Predictions of a model fitted to DFT for possibly hypothetical materials:

ML-r²SCAN gives hexagonal Ti2V2GaC3 (P63/mmc) a ΔHf of -0.81 eV per atom.
ML-r²SCAN gives HfIn6Os5 (Cmmm) a ΔHf of 0.16 eV per atom.